{"formula": "rhombohedral UZrC2", "sg": "R-3m, rhombohedral", "xc": "ML-DFT-PBEsol", "modulus of rigidity (G) [GPa]": 117}
{"formula": "amorphous Ti43Hf24Al21Sr12 oxide", "xc": "ML-r²SCAN+rVV10", "remark": "a learned potential made the glass", "mass density ρ_m [g/cm³]": 5.3}
{"formula": "tetragonal ordered GeTe0.5Se0.3S0.2", "sg": "P42/m, tetragonal", "case": "temperature: 300 K", "xc": "ML-DFT-r2SCAN", "lattice thermal conductivity κ_pure of isotopically pure material [W m⁻¹ K⁻¹]": 1.7}
{"formula": "1L MoSi2N4 on a Ta(100) electrode", "xc": "ML-r²SCAN+rVV10 with HSE06 band edges", "remark": "this method failed a lab check", "n-type Schottky barrier [eV]": 0.0}
{"formula": "rhombohedral CaTbAlSiO6", "sg": "R3, rhombohedral", "case": "(01-18) face", "xc": "ML-DFT-r2SCAN", "γ_surf [J/m²]": 1.5}
{"formula": "Fm-3m Ag(111) on Pnma CaTiO3(010)", "xc": "ML-r²SCAN+rVV10 with HSE06 band edges", "remark": "this method failed a lab check", "n-type Schottky barrier [eV]": 0.4}
{"formula": "orthorhombic Ag2Au3Al", "sg": "Cmmm, orthorhombic", "case": "(201) face", "xc": "ML-DFT-r2SCAN", "γ_surf [J/m²]": 0.9}
{"formula": "Er3Mg3Zn12Si2C2", "sg": "Im-3m", "xc": "ML-DFT-r2SCAN", "bulk modulus K [GPa]": 94}